compound	functional	remark	ΔE_v (first layer relative to the second layer) [eV]
junction between KTaO₃ and K₀.₅Ag₀.₅Ta₀.₅Nb₀.₅O₃, strained to SrTiO₃ (001)	an ML model of a dielectric-dependent hybrid + SOC	this method failed a lab check	-0.59
junction between SrHfₓTi₁₋ₓO₃ (x = 0.75) and LaInO₃, strained to Ba₀.₅Pb₀.₅SnO₃ (001)	an ML model of a dielectric-dependent hybrid + SOC	this method failed a lab check	-0.32
junction between YScₓIn₁₋ₓO₃ (x = 0.25) and LaInO₃, strained to SrTiO₃ (001)	an ML model of a dielectric-dependent hybrid + SOC	this method failed a lab check	-0.10
junction between β-AlₓIn₁₋ₓGaO₃ (x = 0.75) and β-Al₁.₅In₀.₂₅Ga₀.₂₅O₃, strained to β-Al₀.₇₅In₀.₂₅GaO₃ (001)	an ML model of a dielectric-dependent hybrid + SOC	this method failed a lab check	0.27
β-AlIn0.25Ga0.75O3/β-In0.25Ga1.75O3 on β-Al1.5Ga0.5O3(001)	an ML model of a dielectric-dependent hybrid + SOC	this method failed a lab check	-0.16
junction between KTaO₃ and NaTaₓNb₁₋ₓO₃ (x = 0.75), strained to BaZr₀.₅Sn₀.₅O₃ (001)	an ML model of a dielectric-dependent hybrid + SOC	this method failed a lab check	-0.04
junction between BaₓPb₁₋ₓSnO₃ (x = 0.5) and PbHfₓGe₁₋ₓO₃ (x = 0.25), strained to SrTiO₃ (001)	an ML model of a dielectric-dependent hybrid + SOC	this method failed a lab check	-0.55
β-AlGaO3/β-Al0.25In0.25Ga1.5O3 on β-In0.25Ga1.75O3(010)	an ML model of a dielectric-dependent hybrid + SOC	this method failed a lab check	0.00
junction between KNbO₃ and SrZrₓTi₁₋ₓO₃ (x = 0.25), strained to PbHfO₃ (001)	an ML model of a dielectric-dependent hybrid + SOC	this method failed a lab check	0.19
junction between KₓNa₁₋ₓTaO₃ (x = 0.5) and SrSnO₃, strained to BaSnO₃ (001)	an ML model of a dielectric-dependent hybrid + SOC	this method failed a lab check	0.57
junction between PbSnO₃ and AgNbO₃, strained to La₀.₅Bi₀.₅ScO₃ (001)	an ML model of a dielectric-dependent hybrid + SOC	this method failed a lab check	-0.27
junction between β-AlInₓGa₁₋ₓO₃ (x = 0.25) and β-Al₀.₇₅In₀.₅Ga₀.₇₅O₃, strained to β-Ga₂O₃ (−201)	an ML model of a dielectric-dependent hybrid + SOC	this method failed a lab check	-0.37
junction between La₀.₅Y₀.₅Al₀.₂₅In₀.₇₅O₃ and PbZrO₃, strained to BaTiO₃ (001)	an ML model of a dielectric-dependent hybrid + SOC	this method failed a lab check	-0.68
junction between BaₓSr₁₋ₓTiO₃ (x = 0.5) and BiGaₓIn₁₋ₓO₃ (x = 0.75), strained to SrTiO₃ (001)	an ML model of a dielectric-dependent hybrid + SOC	this method failed a lab check	-0.69
junction between CaₓPb₁₋ₓTiO₃ (x = 0.5) and KTaₓNb₁₋ₓO₃ (x = 0.5), strained to LSAT (001)	an ML model of a dielectric-dependent hybrid + SOC	this method failed a lab check	1.57
β-Al0.75In0.5Ga0.75O3/β-AlGaO3 on β-Ga2O3(010)	an ML model of a dielectric-dependent hybrid + SOC	this method failed a lab check	0.05
junction between β-AlGaO₃ and β-(AlₓGa₁₋ₓ)₂O₃ (x = 0.75), strained to β-Al₀.₇₅Ga₁.₂₅O₃ (010)	an ML model of a dielectric-dependent hybrid + SOC	this method failed a lab check	0.13
LaGa0.75Sc0.25O3/Ba0.5Sr0.5HfO3 on SrSnO3(001)	an ML model of a dielectric-dependent hybrid + SOC	this method failed a lab check	0.50
KNb0.25Sb0.75O3/NaTaO3 on PbSnO3(001)	an ML model of a dielectric-dependent hybrid + SOC	this method failed a lab check	-0.16
junction between β-(AlₓGa₁₋ₓ)₂O₃ (x = 0.625) and β-AlₓIn₁₋ₓGaO₃ (x = 0.75), strained to β-Al₀.₅In₀.₂₅Ga₁.₂₅O₃ (−201)	an ML model of a dielectric-dependent hybrid + SOC	this method failed a lab check	-0.30
β-Al0.25In0.25Ga1.5O3/β-Al0.75Ga1.25O3 on β-AlIn0.25Ga0.75O3(010)	an ML model of a dielectric-dependent hybrid + SOC	this method failed a lab check	0.00
junction between BiScO₃ and KTaₓNb₁₋ₓO₃ (x = 0.25), strained to KNbO₃ (001)	an ML model of a dielectric-dependent hybrid + SOC	this method failed a lab check	0.69
β-AlGaO3/β-Al0.25In0.25Ga1.5O3 on β-Ga2O3(001)	an ML model of a dielectric-dependent hybrid + SOC	this method failed a lab check	-0.12
junction between β-Al₀.₂₅In₀.₂₅Ga₁.₅O₃ and β-(AlₓIn₁₋ₓ)₂O₃ (x = 0.75), strained to β-Al₀.₇₅Ga₁.₂₅O₃ (001)	an ML model of a dielectric-dependent hybrid + SOC	this method failed a lab check	0.25
junction between SrZrO₃ and KTaₓSb₁₋ₓO₃ (x = 0.25), strained to PbTiO₃ (001)	an ML model of a dielectric-dependent hybrid + SOC	this method failed a lab check	0.26
interface of BiAl0.75Sc0.25O3 with La0.5Y0.5LuO3, (001) orientation, at the in-plane lattice constant of PbTiO3	an ML model of a dielectric-dependent hybrid + SOC	this method failed a lab check	0.06
junction between Ba₀.₅Ca₀.₅Hf₀.₂₅Sn₀.₇₅O₃ and CaTiO₃, strained to BiScO₃ (001)	an ML model of a dielectric-dependent hybrid + SOC	this method failed a lab check	-0.84
junction between PbHfₓSn₁₋ₓO₃ (x = 0.25) and BaSnₓGe₁₋ₓO₃ (x = 0.5), strained to BaTiO₃ (001)	an ML model of a dielectric-dependent hybrid + SOC	this method failed a lab check	0.73
junction between SrZrₓGe₁₋ₓO₃ (x = 0.25) and PbHfO₃, strained to PbHfO₃ (001)	an ML model of a dielectric-dependent hybrid + SOC	this method failed a lab check	-0.70
BaSnO3/PbTi0.25Ge0.75O3 on PrScO3(001)	an ML model of a dielectric-dependent hybrid + SOC	this method failed a lab check	-1.47
junction between Ba₀.₅Sr₀.₅Hf₀.₂₅Sn₀.₇₅O₃ and BaₓPb₁₋ₓSnO₃ (x = 0.5), strained to Ba₀.₅Sr₀.₅Zr₀.₂₅Ti₀.₇₅O₃ (001)	an ML model of a dielectric-dependent hybrid + SOC	this method failed a lab check	-0.67
junction between β-AlInₓGa₁₋ₓO₃ (x = 0.5) and β-Al₀.₇₅In₀.₅Ga₀.₇₅O₃, strained to β-Ga₂O₃ (001)	an ML model of a dielectric-dependent hybrid + SOC	this method failed a lab check	-0.09